Estimates, from a fitted model

Each compound, then its ML-estimated room-temperature resistivity [μΩ·cm]
NaAl0.97Ga0.03Si (sodium aluminum gallium silicide) is 1873
Fmm2 Li2TaNb3 is 31.5
NdSn3Ge is 40.6